| Crystal | Space group | Functional | DOS at EF [per eV per atom] |
|---|---|---|---|
| hexagonal Pt4AsS7 | P6/mmm, No. 191 | ML-r2SCAN meta-GGA | 0.284 |